ML-r²SCAN predicts that Ca12Al3In20Pd21 (I4/mmm) has a maximum plasma frequency of 4.43 eV. ML-r²SCAN gives monoclinic LaY2Al2 (C2/c, no. 15) a maximum plasma frequency of 2.22 eV. ML-r²SCAN predicts that ScRuPdCo (Pmmm) has a maximum plasma frequency of 4.95 eV. ML-r²SCAN predicts that tetragonal La2Rh3AgNi4 (P-4m2, no. 115) has a maximum plasma frequency of 3.32 eV. ML-r²SCAN predicts that triclinic ScZr3Sn (P-1, no. 2) has a maximum plasma frequency of 2.09 eV. ML-r²SCAN gives DyRu2Ge2 (I4/mmm) a maximum plasma frequency of 5.44 eV. ML-r²SCAN gives rhombohedral Y4Al2GaSiGe2 (R-3m, no. 166) a maximum plasma frequency of 3.15 eV. ML-r²SCAN gives tetragonal Sr2Pd3ZrGa4 (P-4m2, no. 115) a maximum plasma frequency of 4.49 eV. ML-r²SCAN predicts that hexagonal Hf3Ni2IrMg3 (P-62m, no. 189) has a maximum plasma frequency of 4.17 eV. ML-r2SCAN+rVV10 gives monoclinic Ba12La4Cu3Au4C (P2/m, no. 10) a maximum plasma frequency of 1.61 eV. ML-r²SCAN predicts that tetragonal NiRu2Pt2 (I4/mmm, no. 139) has a maximum plasma frequency of 6.81 eV. ML-r²SCAN gives Mn2Nb6Sn4RuRh5 (P21/m) a maximum plasma frequency of 2.43 eV. ML-r²SCAN gives orthorhombic Al3Ni2Cu (Cmmm, no. 65) a maximum plasma frequency of 6.83 eV. ML-r²SCAN gives orthorhombic Mg3Ti9Al6Zn2 (Pma2, no. 28) a maximum plasma frequency of 2.41 eV. ML-r²SCAN gives monoclinic Hf4Pt3Cu2 (C2/m, no. 12) a maximum plasma frequency of 3.48 eV. ML-r2SCAN+rVV10 predicts that La3NTe (Pnma) has a maximum plasma frequency of 2.00 eV. ML-r²SCAN gives YScAl10Ga6Ru6 (I-4m2) a maximum plasma frequency of 2.06 eV. ML-r²SCAN predicts that Ca2B (R-3m) has a maximum plasma frequency of 4.33 eV. ML-r2SCAN+rVV10 gives Mg8PtSb4 (R-3m) a maximum plasma frequency of 2.20 eV. ML-r²SCAN gives monoclinic CaIrNi11 (C2/m, no. 12) a maximum plasma frequency of 3.76 eV. ML-r²SCAN predicts that tetragonal Ag4ZnGa4 (I4/m, no. 87) has a maximum plasma frequency of 6.91 eV. ML-r²SCAN gives Y2Pd2Si3 (Cmcm) a maximum plasma frequency of 3.13 eV. ML-r²SCAN gives tetragonal Pt4Au5Al (P4/mmm, no. 123) a maximum plasma frequency of 6.64 eV. ML-r²SCAN gives orthorhombic TbRu2Si2 (Cmmm, no. 65) a maximum plasma frequency of 5.63 eV. ML-r2SCAN+rVV10 predicts that hexagonal Zr11AlMo7N17 (P-6m2, no. 187) has a maximum plasma frequency of 3.73 eV. ML-r²SCAN predicts that tetragonal Ta2AlN3 (P-4m2, no. 115) has a maximum plasma frequency of 4.42 eV. ML-r²SCAN gives rhombohedral ZnNiSeS (R3m, no. 160) a maximum plasma frequency of 2.70 eV. ML-r²SCAN predicts that monoclinic SmMn2Ge2 (P21/m, no. 11) has a maximum plasma frequency of 1.92 eV. ML-r²SCAN gives tetragonal VNbN (P4/nmm, no. 129) a maximum plasma frequency of 6.00 eV. ML-r2SCAN+U+rVV10 gives tetragonal Li5PbBr8 (I-4, no. 82) a maximum plasma frequency of 1.10 eV. ML-r²SCAN gives tetragonal SrLaCu2Sn5 (P4/mmm, no. 123) a maximum plasma frequency of 4.79 eV. ML-r²SCAN gives monoclinic Ag3GeAs7 (P21/m, no. 11) a maximum plasma frequency of 1.59 eV.